1L-PbI2 in contact with VS2
functional: ML-r²SCAN+rVV10
work of adhesion W_adh for rigid separation: 0.21 J/m²

1L-GaS in contact with NiSi2(111)
functional: ML-r²SCAN+rVV10
work of adhesion W_adh for rigid separation: 0.30 J/m²

1L-GaTe in contact with RhTe2
functional: ML-r²SCAN+rVV10
work of adhesion W_adh for rigid separation: 0.28 J/m²

monolayer ZrS3 on Mg(10-10)
functional: ML-r²SCAN+rVV10
work of adhesion W_adh for rigid separation: 2.45 J/m²

1L-antimonene in contact with Ca2N
functional: ML-r²SCAN+rVV10
work of adhesion W_adh for rigid separation: 1.77 J/m²

1L-phosphorene in contact with Pt(110)
functional: ML-r²SCAN+rVV10
work of adhesion W_adh for rigid separation: 3.75 J/m²

1L-MoSSe (S side down) in contact with ZrSiTe
functional: ML-r²SCAN+rVV10
work of adhesion W_adh for rigid separation: 0.29 J/m²

1L-SnSe in contact with NbN(100)
functional: ML-r²SCAN+rVV10
work of adhesion W_adh for rigid separation: 1.52 J/m²

1L-MoSSe (Se side down) in contact with TiSe2
functional: ML-r²SCAN+rVV10
work of adhesion W_adh for rigid separation: 0.28 J/m²

1L-ZrSe3 in contact with Os(0001)
functional: ML-r²SCAN+rVV10
work of adhesion W_adh for rigid separation: 2.15 J/m²

1L-HfSe2 in contact with Tl(10-10)
functional: ML-r²SCAN+rVV10
work of adhesion W_adh for rigid separation: 0.48 J/m²

1L-WSe2 in contact with Ti3C2Cl2
functional: ML-r²SCAN+rVV10
work of adhesion W_adh for rigid separation: 0.28 J/m²

1L-BiOBr in contact with Cu3Au(111)
functional: ML-r²SCAN+rVV10
work of adhesion W_adh for rigid separation: 0.41 J/m²

monolayer PdSe2 on As(0001)
functional: ML-r²SCAN+rVV10
work of adhesion W_adh for rigid separation: 0.30 J/m²

1L-MoTe2 in contact with TaSe2
functional: ML-r²SCAN+rVV10
work of adhesion W_adh for rigid separation: 0.34 J/m²

1L-ZrNCl in contact with Cd(10-10)
functional: ML-r²SCAN+rVV10
work of adhesion W_adh for rigid separation: 0.29 J/m²

1L-SnSe in contact with Rh(110)
functional: ML-r²SCAN+rVV10
work of adhesion W_adh for rigid separation: 3.89 J/m²

1L-ZrSe2 in contact with Pt3Sn(111)
functional: ML-r²SCAN+rVV10
work of adhesion W_adh for rigid separation: 0.99 J/m²

1L-α-In2Se3 (tetrahedral In down) in contact with Au(110)
functional: ML-r²SCAN+rVV10
work of adhesion W_adh for rigid separation: 0.63 J/m²

1L-SnS in contact with Al(110)
functional: ML-r²SCAN+rVV10
work of adhesion W_adh for rigid separation: 0.94 J/m²

1L-h-BN in contact with Ti3C2Cl2
functional: ML-r²SCAN+rVV10
work of adhesion W_adh for rigid separation: 0.26 J/m²

1L-GeS in contact with Ru(11-20)
functional: ML-r²SCAN+rVV10
work of adhesion W_adh for rigid separation: 4.92 J/m²

1L-MoSSe (S side down) in contact with Tl(0001)
functional: ML-r²SCAN+rVV10
work of adhesion W_adh for rigid separation: 0.53 J/m²

monolayer WS2 on Fe(100)
functional: ML-r²SCAN+rVV10
work of adhesion W_adh for rigid separation: 1.12 J/m²